Estimated by a model fitted to DFT

Q: What does ML-HSE06 give for O on Sc's site next to Sn on Sc's site in cubic Sc2O3 (Ia-3)?
A: The binding energy (> 0 is attractive) for O_Sc^{1-} + Sn_Sc^{1+} -> (O_Sc–Sn_Sc)^{0} is 0.69 eV.

Task: estimate the ML-predicted HSE06 result for the Be_Ga–Ge_Ga complex in zinc-blende GaSb.
Answer: binding energy (> 0 is attractive) for EF at midgap 0.21 eV

Q: What does ML-predicted HSE06 give for the N_O–Ni_i complex in beta-Ga2O3 (C2/m)?
A: The binding energy (> 0 is attractive) for N_O^{1+} + Ni_i^{2+} -> (N_O–Ni_i)^{3+} is -0.4 eV.

Task: estimate the surrogate HSE06 result for the Mg_Si–Fe_i complex in 4H-SiC.
Answer: binding energy (> 0 is attractive) for EF at the VBM 1.16 eV

Q: What does estimated HSE06 give for the N_O–Na_Hf complex in m-HfO2?
A: The binding energy (> 0 is attractive) for neutral defects is 3.97 eV.

Task: estimate the ML-HSE06 result for the Zn_O–H_i complex in wurtzite ZnO (P6_3mc).
Answer: binding energy (> 0 is attractive) for Zn_O^{2+} + H_i^{1+} -> (Zn_O–H_i)^{3+} -0.68 eV

Task: estimate the ML-HSE06 result for As on Se's site next to Sn on Zn's site in zinc-blende ZnSe (F-43m).
Answer: binding energy (> 0 is attractive) for As_Se^{1-} + Sn_Zn^{2+} -> (As_Se–Sn_Zn)^{1+} 1.33 eV

Task: estimate the estimated HSE06 result for the C_i–N_i complex in α-quartz SiO2.
Answer: binding energy (> 0 is attractive) for C_i^{1+} + N_i^{0} -> (C_i–N_i)^{1+} 3.98 eV